However they are worded, all statements below give machine-learned estimates of the named method's results, not calculations or measurements. Some random noise has been added.

Method: estimated HSE06; property: attachment energy (one extra neutral interstitial joining a neutral cluster, positive if bound); structure: a vacancy whose nearest neighbours include four Zn in silicon after capturing Na at an interstitial site; value: 2.8 eV.
Estimated HSE06 | the defect in germanium made by adding an interstitial Na atom to the dopant-decorated vacancy BV | attachment energy (one extra neutral interstitial joining a neutral cluster, positive if bound) | about 2.2 eV
For the BZn3V complex in germanium, the overall cluster binding energy (all species neutral, positive when more stable than the fully separated parts) at the estimated HSE06 level of theory is 2.9 eV.
Estimated HSE06 defect-defect binding energy for H occupying one Ge site immediately neighbouring an extra vanadium atom between lattice sites in germanium (remark: all defects neutral): about 2.6 eV.
Property: interstitial trapping energy (energy before capture minus energy after, neutral charge states throughout); system: the vacancy-centred Be2V cluster in silicon after capturing a single Fe interstitial; estimated HSE06 value: 2.2 eV.
The estimated HSE06 data give the neutral-interstitial binding energy for silicon containing C at an interstitial site attached to a single PV defect as 4.9 eV.
With the estimated HSE06 functional, the pair binding energy for a pair of adjacent defects in Ge (Fd-3m) comprising a single F interstitial and Al on the Ge sublattice (remark: all defects neutral) works out to about 1.37 eV.
